Machine-learning estimates, not calculations

{"compound": "m-hafnia", "system": "Liᵢ-Hᵢ associate", "method": "surrogate HSE06 hybrid DFT", "remark": "shallow levels aren't counted", "(+2/0) CTL below the CBM [eV]": 1.98}
{"compound": "zinc-blende SiGe", "space_group": "F-43m", "system": "Sn on Ge's site next to Y on Ge's site, an ordered alloy", "method": "surrogate HSE06 hybrid DFT", "remark": "shallow levels aren't counted", "(0/-1) CTL below the CBM [eV]": 0.82}